Co3Mn5 [P4/nmm] by ML-r²SCAN → formation energy -0.1 eV per atom
Ca2TaNbO6 [C2/m], neutral O vacancy, O-rich by ML-r²SCAN → formation energy 6.2 eV
interface between CuPd(110) and scheelite-structured CaWO4(001) by ML-r2SCAN+rVV10 (remark: this method failed a lab check) → work of separation 0.7 J/m²
Mg(10-10) deposited on SiO2(101) (I-42d) by ML-r2SCAN+rVV10 with HSE06 band edges (remark: this method failed a lab check) → electron barrier 2.2 eV